{"formula": "β-Al0.25In0.5Ga1.25O3/β-AlIn0.25Ga0.75O3 on β-Al0.25In0.5Ga1.25O3(010)", "xc": "an ML model of a dielectric-dependent hybrid+SOC", "remark": "this method failed a lab check", "conduction band offset ΔEc (positive if lower in β-Al0.25In0.5Ga1.25O3) [eV]": 0.8}
{"formula": "β-Al1.25In0.25Ga0.5O3/β-(In0.125Ga0.875)2O3 heterojunction grown on β-Al0.5Ga1.5O3(010)", "xc": "an ML model of a dielectric-dependent hybrid+SOC", "remark": "this method failed a lab check", "conduction band offset ΔEc (positive if lower in β-Al1.25In0.25Ga0.5O3) [eV]": -1.0}
{"formula": "PbSn0.5Ti0.5O3/SrSnO3 heterojunction grown on SrHf0.25Ti0.75O3(001)", "xc": "an ML model of a dielectric-dependent hybrid+SOC", "remark": "this method failed a lab check", "conduction band offset ΔEc (positive if lower in PbSn0.5Ti0.5O3) [eV]": -0.1}
{"formula": "SrTiO3/CaZr0.25Sn0.75O3 on SrZrO3(001)", "xc": "an ML model of a dielectric-dependent hybrid+SOC", "remark": "this method failed a lab check", "conduction band offset ΔEc (positive if lower in SrTiO3) [eV]": 1.0}
{"formula": "PbTiO3/CaTiO3 heterojunction grown on Ba0.5Pb0.5TiO3(001)", "xc": "an ML model of a dielectric-dependent hybrid+SOC", "remark": "this method failed a lab check", "conduction band offset ΔEc (positive if lower in PbTiO3) [eV]": 0.3}
{"formula": "La0.5Bi0.5Al0.75Sc0.25O3/Ba0.5Pb0.5TiO3 heterojunction grown on KSbO3(001)", "xc": "an ML model of a dielectric-dependent hybrid+SOC", "remark": "this method failed a lab check", "conduction band offset ΔEc (positive if lower in La0.5Bi0.5Al0.75Sc0.25O3) [eV]": -1.2}
{"formula": "NaTaO3/NaSbO3 heterojunction grown on LaScO3(001)", "xc": "an ML model of a dielectric-dependent hybrid+SOC", "remark": "this method failed a lab check", "conduction band offset ΔEc (positive if lower in NaTaO3) [eV]": -1.6}
{"formula": "BaTiO3/Ba0.5Ca0.5HfO3 heterojunction grown on SrHf0.5Ti0.5O3(001)", "xc": "an ML model of a dielectric-dependent hybrid+SOC", "remark": "this method failed a lab check", "conduction band offset ΔEc (positive if lower in BaTiO3) [eV]": 2.1}
{"formula": "NaTaO3/La0.5Bi0.5Al0.25Sc0.75O3 on SrHf0.5Ge0.5O3(001)", "xc": "an ML model of a dielectric-dependent hybrid+SOC", "remark": "this method failed a lab check", "conduction band offset ΔEc (positive if lower in NaTaO3) [eV]": 0.3}
{"formula": "β-AlIn0.5Ga0.5O3/β-Al1.25In0.25Ga0.5O3 heterojunction grown on β-Al1.5Ga0.5O3(001)", "xc": "an ML model of a dielectric-dependent hybrid+SOC", "remark": "this method failed a lab check", "conduction band offset ΔEc (positive if lower in β-AlIn0.5Ga0.5O3) [eV]": 0.7}
{"formula": "β-(Al0.75In0.25)2O3/β-Al1.25In0.25Ga0.5O3 heterojunction grown on β-Al0.5Ga1.5O3(−201)", "xc": "an ML model of a dielectric-dependent hybrid+SOC", "remark": "this method failed a lab check", "conduction band offset ΔEc (positive if lower in β-Al1.5In0.5O3) [eV]": -0.2}
{"formula": "KNbO3/Sr0.5Pb0.5HfO3 heterojunction grown on BaTiO3(001)", "xc": "an ML model of a dielectric-dependent hybrid+SOC", "remark": "this method failed a lab check", "conduction band offset ΔEc (positive if lower in KNbO3) [eV]": 1.8}
{"formula": "SrTiO3/AgTaO3 on SrTiO3(001)", "xc": "an ML model of a dielectric-dependent hybrid+SOC", "remark": "this method failed a lab check", "conduction band offset ΔEc (positive if lower in SrTiO3) [eV]": 0.1}
{"formula": "Ba0.5Pb0.5Zr0.5Hf0.5O3/LaGa0.25Sc0.75O3 heterojunction grown on LaScO3(001)", "xc": "an ML model of a dielectric-dependent hybrid+SOC", "remark": "this method failed a lab check", "conduction band offset ΔEc (positive if lower in Ba0.5Pb0.5Zr0.5Hf0.5O3) [eV]": 1.7}
{"formula": "β-Al0.75Ga1.25O3/β-Al1.5In0.25Ga0.25O3 on β-Al0.25In0.25Ga1.5O3(010)", "xc": "an ML model of a dielectric-dependent hybrid+SOC", "remark": "this method failed a lab check", "conduction band offset ΔEc (positive if lower in β-Al0.75Ga1.25O3) [eV]": 0.2}
{"formula": "YInO3/LaAl0.25Lu0.75O3 heterojunction grown on PbSnO3(001)", "xc": "an ML model of a dielectric-dependent hybrid+SOC", "remark": "this method failed a lab check", "conduction band offset ΔEc (positive if lower in YInO3) [eV]": 1.9}
{"formula": "NaNbO3/La0.5Y0.5ScO3 on SrGeO3(001)", "xc": "an ML model of a dielectric-dependent hybrid+SOC", "remark": "this method failed a lab check", "conduction band offset ΔEc (positive if lower in NaNbO3) [eV]": 3.0}
{"formula": "LaGa0.75In0.25O3/PbTi0.5Ge0.5O3 on SrTiO3(001)", "xc": "an ML model of a dielectric-dependent hybrid+SOC", "remark": "this method failed a lab check", "conduction band offset ΔEc (positive if lower in LaGa0.75In0.25O3) [eV]": -1.4}
{"formula": "Ba0.5Pb0.5ZrO3/LaAlO3 on K0.5Na0.5TaO3(001)", "xc": "an ML model of a dielectric-dependent hybrid+SOC", "remark": "this method failed a lab check", "conduction band offset ΔEc (positive if lower in Ba0.5Pb0.5ZrO3) [eV]": 0.8}
{"formula": "BiScO3/Sr0.5Ca0.5Sn0.25Ti0.75O3 heterojunction grown on CaTiO3(001)", "xc": "an ML model of a dielectric-dependent hybrid+SOC", "remark": "this method failed a lab check", "conduction band offset ΔEc (positive if lower in BiScO3) [eV]": -0.7}
{"formula": "La0.5Bi0.5Al0.75Sc0.25O3/YGaO3 heterojunction grown on Y0.5Bi0.5GaO3(001)", "xc": "an ML model of a dielectric-dependent hybrid+SOC", "remark": "this method failed a lab check", "conduction band offset ΔEc (positive if lower in La0.5Bi0.5Al0.75Sc0.25O3) [eV]": 1.4}
{"formula": "β-Al1.25In0.5Ga0.25O3/β-Al1.25In0.25Ga0.5O3 heterojunction grown on β-Ga2O3(−201)", "xc": "an ML model of a dielectric-dependent hybrid+SOC", "remark": "this method failed a lab check", "conduction band offset ΔEc (positive if lower in β-Al1.25In0.5Ga0.25O3) [eV]": 0.1}
{"formula": "BaTiO3/Ba0.5Sr0.5HfO3 heterojunction grown on SrTiO3(001)", "xc": "an ML model of a dielectric-dependent hybrid+SOC", "remark": "this method failed a lab check", "conduction band offset ΔEc (positive if lower in BaTiO3) [eV]": 2.0}
{"formula": "CaSnO3/KTa0.5Nb0.5O3 on Ba0.5Pb0.5TiO3(001)", "xc": "an ML model of a dielectric-dependent hybrid+SOC", "remark": "this method failed a lab check", "conduction band offset ΔEc (positive if lower in CaSnO3) [eV]": -1.0}